Estimated by a model fitted to DFT

[ML-r2SCAN+rVV10] hafnium disilicide (010) deposited on silver chloride (100) (remark: this method failed a lab check: work of separation): work of separation W_sep = 1.9 J/m2
[ML-r2SCAN+rVV10] indium oxide (100) deposited on ScAlCO(01-12): work of separation W_sep = 1.7 J/m2
[ML-r2SCAN+rVV10] nickel nitride (10-11) deposited on hafnium(10-10): work of separation W_sep = 5.2 J/m2
[ML-r2SCAN+rVV10] Zr5Al3C(0001) deposited on xenon(111) (remark: this method failed a lab check: work of separation): work of separation W_sep = 0.3 J/m2
[ML-r2SCAN+rVV10] Pm-3m VRh3(100) on R-3m NaN3(01-12) (remark: this method failed a lab check: work of separation): work of separation W_sep = 0.9 J/m2
[ML-r2SCAN+rVV10] Zr3Te(110) deposited on cubic strontium zirconate (110) (remark: this method failed a lab check: work of separation): work of separation W_sep = 2.2 J/m2
[ML-r2SCAN+rVV10] zirconium trialuminide (101) deposited on MgPd(111): work of separation W_sep = 3.4 J/m2
[ML-r2SCAN+rVV10] potassium(100) deposited on potassium fluoride (100) (remark: this method failed a lab check: work of separation): work of separation W_sep = 0.2 J/m2
[ML-r2SCAN+rVV10] Pt2Si3(0001) deposited on tetragonal yttrium disilicide (001): work of separation W_sep = 2.5 J/m2
[ML-r2SCAN+rVV10] magnesium silicon nitride (120) deposited on indium(I) iodide (001): work of separation W_sep = 0.8 J/m2
[ML-r2SCAN+rVV10] tungsten diboride (10-12) deposited on titanium(0001): work of separation W_sep = 6 J/m2
[ML-r2SCAN+rVV10] Mo3Ge(100) deposited on β-W(100): work of separation W_sep = 6.4 J/m2